Estimated by a model fitted to DFT

- ordered Hf0.5Zr0.5O2 (space group Pc), nearest-neighbor N_{O}–F_{i} pair, long-range-ordered alloy: ML-HSE06 pairing energy for N_{O}′ + F_{i}′ -> (N_{O}–F_{i})′′ (energy cost of separating the pair) 0.01 eV
- fluorite CaF2, nearest-neighbor Cd_{Ca}–Ga_{F} pair: ML-predicted HSE06 pairing energy for Cd_{Ca}^× + Ga_{F}′ -> (Cd_{Ca}–Ga_{F})′ (energy cost of separating the pair) 1.32 eV
- theta-Al2O3, nearest-neighbor Li_{Al}–Cl_{i} pair: surrogate HSE06 pairing energy for neutral pair from neutral constituents (energy cost of separating the pair) 3.55 eV
- Si, nearest-neighbor Te_{Si}–Be_{i} pair: estimated HSE06 pairing energy for Te_{Si}^× + Be_{i}^× -> (Te_{Si}–Be_{i})^× (energy cost of separating the pair) 0.77 eV
- monoclinic HfO2, nearest-neighbor Mo_{Hf}–Ta_{Hf} pair: estimated HSE06 pairing energy for Fermi level at the host's own trapped hole's level (energy cost of separating the pair) -0.33 eV
- 2H-WSe2 (space group P63/mmc), C on Se's site next to Cl on Se's site: estimated HSE06 pairing energy for Fermi level at the conduction band minimum (energy cost of separating the pair) 0.91 eV
- rhombohedral LaAlO3 (space group R-3c), C on Al's site next to Ca on Al's site: estimated HSE06 pairing energy for C_{Al}^••• + Ca_{Al}^• -> (C_{Al}–Ca_{Al})^•••• (energy cost of separating the pair) 0.43 eV
- monoclinic ZrO2 (space group P2_1/c), nearest-neighbor Mg_{Zr}–Mn_{Zr} pair: estimated HSE06 (remark: shallow levels aren't counted) (-2/-3) level relative to the valence band maximum 2.37 eV